Estimated by a model fitted to DFT

[estimated r²SCAN+rVV10] I4/mmm WSi2(101) on Pm-3n Nb3Sn(110): work of separation per unit area = 5.08 J/m^2
[estimated r²SCAN+rVV10] Cmcm V2B3 (010) on top of F-43m TiPtSn (110) (remark: this method failed a lab check: work of separation): work of separation per unit area = 3.75 J/m^2
[estimated r²SCAN+rVV10] Fm-3m Ir (100) on top of P4_2/mnm TaO2 (100): work of separation per unit area = 2.74 J/m^2
[estimated r²SCAN+rVV10] Fd-3m ZrW2 (110) on top of I4/mmm TiH2 (112): work of separation per unit area = 4.45 J/m^2
[estimated r²SCAN+rVV10] P6_3/mmc Re (0001) on top of Fm-3m Li2Te (111) (remark: this method failed a lab check: work of separation): work of separation per unit area = 0.88 J/m^2
[estimated r²SCAN+rVV10] P6_3/mmc Pt2Si3 (0001) on top of Pnma SrCaGe (100) (remark: this method failed a lab check: work of separation): work of separation per unit area = 1.8 J/m^2
[estimated r²SCAN+rVV10] Pm-3m ScPt3(110) on P63/mmc PtSn(10-11): work of separation per unit area = 3.39 J/m^2
[estimated r²SCAN+rVV10] Im-3m Mo (100) on top of R-3c Ti2O3 (11-20): work of separation per unit area = 2.93 J/m^2
[estimated r²SCAN+rVV10] P6_3/mcm Hf5Si3 (0001) on top of Pnnm Bi2O2S (021) (remark: this method failed a lab check: work of separation): work of separation per unit area = 2.63 J/m^2
[estimated r²SCAN+rVV10] P6_3/mmc Ru (10-10) on top of Im-3m K (110): work of separation per unit area = 1.43 J/m^2
[estimated r²SCAN+rVV10] CuAu(101) on TaC(110) (rock salt structure) (remark: this method has passed no lab check, and failed one on pairs that react): interface separation energy = 3.51 J/m^2
[estimated r²SCAN+rVV10] Fm-3m HfN(100) on Pbam Y4C5(110): work of separation per unit area = 1.98 J/m^2
[estimated r²SCAN+rVV10] Pbcn Mo2C (010) on top of Cmcm Ta3N5 (001) (remark: this method failed a lab check: work of separation): work of separation per unit area = 3.21 J/m^2
[estimated r²SCAN+rVV10] P63/mmc Pt2Si3(0001) on Fddd RuAl2(001) (remark: this method failed a lab check: work of separation): work of separation per unit area = 2.7 J/m^2
[estimated r²SCAN+rVV10] Ta-ended tungsten carbide-structured TaN (0001)/Ir (111) interface (remark: this method has passed no lab check, and failed one on pairs that react): interface separation energy = 6.52 J/m^2
[estimated r²SCAN+rVV10] Pa-3 CuS2 (100) on top of P-3m1 Ag2F (10-10): work of separation per unit area = 0.88 J/m^2